Estimated by a model fitted to DFT

Formula & Method & Remark & Work of separation [J/m²] \\
\hline
Ru2Si(001) (Pnma)/Nd2O2Se(01-11) (P-3m1) & ML-predicted r2SCAN+rVV10 & this method failed a lab check: work of separation & 1.47 \\
Ba2ZrO4(001) (I4/mmm)/AlSb(100) (F-43m) & ML-predicted r2SCAN+rVV10 & - & 1.44 \\
ScAs(100) (Fm-3m)/Pr2O3(0001) (P-3m1) & ML-predicted r2SCAN+rVV10 & this method failed a lab check: work of separation & 1.14 \\
Lu(0001) (P63/mmc)/LaP(100) (Fm-3m) & ML-predicted r2SCAN+rVV10 & this method failed a lab check: work of separation & 2.02 \\